{"compound": "Ti3Ca on amorphous HfO2 with 4.5 O/nm² between them", "method": "ML-DFT (r2SCAN)", "remark": "a learned potential made the glass", "unrelaxed work of separation [J/m²]": 3.39}
{"compound": "Sc₃Mo/a-ZrO₂ interface", "method": "ML-DFT (r2SCAN)", "remark": "a learned potential made the glass", "unrelaxed work of separation [J/m²]": 4.60}
{"compound": "Hf3Lu on amorphous Al2O3", "method": "ML-DFT (r2SCAN)", "remark": "a learned potential made the glass", "unrelaxed work of separation [J/m²]": 3.86}
{"compound": "Co₃Mg/a-SiO₂ interface", "method": "ML-DFT (r2SCAN)", "remark": "a learned potential made the glass", "unrelaxed work of separation [J/m²]": 1.31}
{"compound": "crystalline Hf₃VN₄/a-ZrO₂ interface", "method": "ML-DFT (r2SCAN)", "remark": "a learned potential made the glass", "unrelaxed work of separation [J/m²]": 2.88}
{"compound": "largely disordered TiZn/a-Al₂O₃ interface", "method": "ML-DFT (r2SCAN)", "remark": "a learned potential made the glass", "unrelaxed work of separation [J/m²]": 2.92}
{"compound": "crystalline NbVC₂/a-ZrO₂ interface, with 2 O/nm² at the interface", "method": "ML-DFT (r2SCAN)", "remark": "a learned potential made the glass", "unrelaxed work of separation [J/m²]": 3.17}
{"compound": "Sr₃Cu/a-ZrO₂ interface", "method": "ML-DFT (r2SCAN)", "remark": "a learned potential made the glass", "unrelaxed work of separation [J/m²]": 2.88}
{"compound": "Tc₃Ti/a-HfO₂ interface", "method": "ML-DFT (r2SCAN)", "remark": "a learned potential made the glass", "unrelaxed work of separation [J/m²]": 3.01}
{"compound": "crystalline IrNi on amorphous HfO2 with 7 O/nm² between them", "method": "ML-DFT (r2SCAN)", "remark": "a learned potential made the glass", "unrelaxed work of separation [J/m²]": 1.83}
{"compound": "La₃Ti/a-ZrO₂ interface", "method": "ML-DFT (r2SCAN)", "remark": "a learned potential made the glass", "unrelaxed work of separation [J/m²]": 3.92}
{"compound": "crystalline NbTiN2 on amorphous HfSiO4 with 2 O/nm² between them", "method": "ML-DFT (r2SCAN)", "remark": "a learned potential made the glass", "unrelaxed work of separation [J/m²]": 2.18}
{"compound": "AgHf/a-HfO₂ interface, with 2 O/nm² at the interface", "method": "ML-DFT (r2SCAN)", "remark": "a learned potential made the glass", "unrelaxed work of separation [J/m²]": 3.26}
{"compound": "Ni₃Mo/a-HfSiO₄ interface", "method": "ML-DFT (r2SCAN)", "remark": "a learned potential made the glass", "unrelaxed work of separation [J/m²]": 1.06}
{"compound": "W3Ba on amorphous Al2O3", "method": "ML-DFT (r2SCAN)", "remark": "a learned potential made the glass", "unrelaxed work of separation [J/m²]": 1.78}
{"compound": "Ir₃Zr/a-HfO₂ interface, with 4.5 O/nm² at the interface", "method": "ML-DFT (r2SCAN)", "remark": "a learned potential made the glass", "unrelaxed work of separation [J/m²]": 3.62}